Estimates, from a fitted model

Columns: ML-estimated formation enthalpy [eV/atom]; ML-estimated highest Raman-active frequency [cm⁻¹]; ML-estimated volume per atom [Å³ per atom]; ML-estimated shear modulus [GPa]
O7 Ta5 is -2.55 702 12.2 96
silver hydride (AgH) is 0.19 1050 11.3 19.0
Br11 Fe1 Sb3 is -0.63 230 33 6.4
SbTiRh2 (Fm-3m) is -0.74 234 15.3 57
N6 Zn2 (P2₁/c, No. 14) is 0.42 2127 14.3 14.7
Cl2 O6 Sr1 is -0.87 1035 15.4 12.4
As3 Cl11 Sr1 is -1.18 370 29 6.4
Br2 Cl4 Mg1 Sr2 is -2.54 287 27 14.0